Predictions of a model fitted to DFT.

Task: estimate the ML-r²SCAN+rVV10 result for CsAs2S3 (Imm2).
Answer: valence-band hole effective mass 2.21 m_e

Task: estimate the ML-r²SCAN+U result for trigonal B₂CrF₉ (No. 164).
Answer: valence-band hole effective mass 22.4 m_e

Task: estimate the ML-r²SCAN+rVV10 result for C17H19IN2O (P-1).
Answer: valence-band hole effective mass 8.8 m_e

Task: estimate the ML-r²SCAN+rVV10 result for orthorhombic K₃Ca₃As₂P (No. 17).
Answer: valence-band hole effective mass 3.10 m_e

Task: estimate the ML-r²SCAN+rVV10 result for triclinic LaSe₂IBr (No. 2).
Answer: valence-band hole effective mass 2.46 m_e

Q: What does ML-r²SCAN give for Ag2Sb2Se3S (C2)?
A: The valence-band hole effective mass is 0.66 m_e.

Task: estimate the ML-r²SCAN+rVV10 result for FrNaI2 (R-3m).
Answer: valence-band hole effective mass 2.14 m_e

Q: What does ML-r²SCAN+U give for Fe11Ni7Bi11O40 (C2/c)?
A: The valence-band hole effective mass is 4.1 m_e.

Q: What does ML-r²SCAN give for orthorhombic Gd₂W₂O₉ (No. 63)?
A: The valence-band hole effective mass is 2.98 m_e.

Q: What does ML-HSE06 with spin-orbit coupling where it matters, averaged at 300 K, over all directions give for trigonal Sr₂Sb₂Te₅ (No. 164)?
A: The average hole effective mass (HSE06) is 0.37 m_e.

Q: What does ML-r²SCAN+U+rVV10 give for LiFeBrCl3 (C2/c)?
A: The valence-band hole effective mass is 3.6 m_e.

Task: estimate the ML-r²SCAN, averaged at 300 K, over all directions result for orthorhombic HfSi₃Ge₁₆ (No. 34).
Answer: average effective mass of holes 0.313 m_e

Task: estimate the ML-r²SCAN+rVV10 result for monoclinic Th₄Sn₃Ge₂Te₉Se₆ (No. 15).
Answer: valence-band hole effective mass 0.87 m_e

Task: estimate the ML-r²SCAN result for rhombohedral Y₂ScInS₆ (No. 146).
Answer: valence-band hole effective mass 1.29 m_e

Q: What does ML-r²SCAN+U give for monoclinic BaNi₃FeO₈ (No. 12)?
A: The valence-band hole effective mass is 3.07 m_e.

Q: What does ML-r²SCAN give for K6PaCd2Ag3Te9 (C2/m)?
A: The valence-band hole effective mass is 1.13 m_e.

Q: What does ML-r²SCAN+rVV10 give for monoclinic BiTlAl₂Se₆ (No. 15)?
A: The valence-band hole effective mass is 1.18 m_e.

Task: estimate the ML-r²SCAN result for rhombohedral K₂SrMo₂O₈ (No. 166).
Answer: valence-band hole effective mass 4.4 m_e

Task: estimate the ML-r²SCAN+U result for Sr3CoNb2O9 (C2/m).
Answer: valence-band hole effective mass 4.9 m_e

Task: estimate the ML-r²SCAN+rVV10 result for monoclinic Cs₂Sb₄S₇ (No. 15).
Answer: valence-band hole effective mass 2.14 m_e

Q: What does ML-HSE06 with spin-orbit coupling where it matters, averaged at 300 K, over all directions give for Al2Ge3SeS3 (P-6m2)?
A: The average hole effective mass (HSE06) is 0.34 m_e.

Q: What does ML-r²SCAN+U+rVV10 give for triclinic TiCrFe₂Br₁₁ (No. 2)?
A: The valence-band hole effective mass is 10.9 m_e.

Q: What does ML-r²SCAN+U give for rhombohedral Nb₄CuNiO₁₂ (No. 146)?
A: The valence-band hole effective mass is 9.8 m_e.

Task: estimate the ML-r²SCAN+rVV10 result for monoclinic Sr₂Mg₄Cd₈HgS₂₄ (No. 5).
Answer: valence-band hole effective mass 2.56 m_e